Within ML-r2SCAN meta-GGA, the (102) surface of AgMn$_{2}$AlSe$_{4}$ [I$\bar{4}$2m] is found to have an ionization energy of 5.7 eV. Within ML-HSE06 hybrid DFT, GaSi$_{36}$N$_{36}$ [P$\bar{3}$m1] is found to have a predicted energy gap of 0.4 eV. Within ML-r2SCAN+U, WSeO$_{6}$ [P$\bar{1}$] is found to have a modulus of rigidity of 77 GPa. Within ML-r2SCAN+rVV10, amorphous Bi70S30 oxide (remark: a learned potential made the glass) is found to have a mass density ρ$_{m}$ of 7.1 g/cm3. P-3m1 La2O2S(0001) on F-43m InP(100) was studied in ML-r2SCAN+rVV10 with HSE06 band edges, where its VBO (La$_{2}$O$_{2}$S − InP) equals -1.5 eV. LiPO$_{3}$ [R$\bar{3}$] was studied in ML-r2SCAN meta-GGA, where its ε$_{∞}$ equals 2.7. Within ML-r2SCAN+rVV10 with HSE06 band edges, cubic GaAs(100)/tetragonal Ba$_{3}$TiS$_{5}$(001) is found to have a VBO (GaAs − Ba$_{3}$TiS$_{5}$) of 0.8 eV. V$_{3}$TlPbS$_{2}$ [R$\bar{3}$m] was studied in ML-HSE06 hybrid DFT, where its predicted energy gap equals 0.0 eV.